Properties predicted by machine learning for known or invented materials

We ran ML-r2SCAN on DyTi28Mn12Zn7Ni21 [R3c] and found that its optical reflectivity R at 650 nm is 56.2 %.
We ran ML-r²SCAN+rVV10 on Bi2Te3 [P21/m] (at 300 K) and found that its median phonon mean free path for heat conduction is 28.3 nm.
When the (11-20) CaPtO3 surface [P6_3mc, #186] is calculated with ML-r2SCAN, the estimated Eg,surf is 0.99 eV.
We ran ML-r2SCAN on Nb6CoAs2 [P-62m, #189] and found that its imaginary part of the interband dielectric function at 1.5 eV is 35.1.
When Ca2Ir3InGa4 [P-4m2, #115] is calculated with ML-r2SCAN, the estimated band gap including spin-orbit coupling is 0.00 eV.
We ran ML-r²SCAN+rVV10 on Rb2BrF [P4/nmm, #129] and found that its effective electron mass in the c direction is 0.43 m_e.
We ran ML-r2SCAN on Sc2Pd3Au3 [Pmmm, #47] and found that its elastic modulus is 134 GPa.
When Gd8Al4CrCu3O24 [P-1] is calculated with ML-r2SCAN, the energy gain of the FM state over the most stable alternative spin configuration is -20 meV per magnetic atom.